1. CsO12Se2Ta3 (P-3m1), Zn-on-O substitution (Zn(O)): ML-DFT-HSE06 (remark: further charges may be stable) (+/0) donor level above the valence band 3.28 eV
2. Lu6WO12 (R-3), interstitial H: ML-DFT-HSE06 (remark: further charges may be stable) (+/0) donor level above the valence band 3.37 eV
3. Ag3CsS2 (C2/m), F-on-S substitution (F(S)): ML-DD-RSH-CAM (remark: further charges may be stable) (+/0) donor level above the valence band 1.56 eV
4. AcCa2O6Ta (Pc), Ac vacancy (V(Ac)): ML-DFT-HSE06 (remark: further charges may be stable) (+/0) donor level above the valence band 1.21 eV